{"compound": "LiVWS4", "space_group": "Pmma", "method": "ML-DFT-HSE06", "predicted band gap [eV]": 1.38}
{"compound": "Ca6In2La", "space_group": "Fm-3m", "system": "La migration by the vacancy mechanism, path: the easiest", "method": "ML-r2SCAN on a learned potential's paths", "migration barrier [eV]": 1.24}